Estimates for ideal, clean interfaces

formula, method, remark, work of separation per unit area [J m⁻²]
HfS2 (0001) deposited on In2Ge2O7 (010), estimated r2SCAN+rVV10, -, 0.4
Fm-3m LaS(100) on Fd-3m Si(110), estimated r2SCAN+rVV10, this method failed a lab check: work of separation, 1.8
Gd3NbO7 (010) deposited on NaMgF3 (101), estimated r2SCAN+rVV10, -, 1.2
hexagonal Co (10-11) deposited on Sn (101), estimated r2SCAN+rVV10, -, 2.9
Rh2P (100) deposited on NdS2 (010), estimated r2SCAN+rVV10, this method failed a lab check: work of separation, 2.4
Pm-3m KZnF3(110) on Pm-3m SrTiO3(100), estimated r2SCAN+rVV10, -, 1
PtSb (10-10) deposited on TaSe3 (001), estimated r2SCAN+rVV10, -, 0.5
YGe3 (010) deposited on SnS (100), estimated r2SCAN+rVV10, this method failed a lab check: work of separation, 1.4